A fitted model's guesses for possibly hypothetical materials.

* Mn8CAs3S4 in R-3m, no. 166: ML-r²SCAN ρ_0λ product 27 ×10⁻¹⁶ Ω m²
* PtPd3Sb2 in Cmc2_1, no. 36: ML-r²SCAN reflectivity at 650 nm 60 %
* Bi2Mg2Ba3Sb2 in C2/m, no. 12: ML-r2SCAN+rVV10 C12 19 GPa
* Cmcm CsCuO(100) on Pbca HfO2(010), fit 3: ML-r2SCAN+rVV10 interfacial dipole -2.5 eV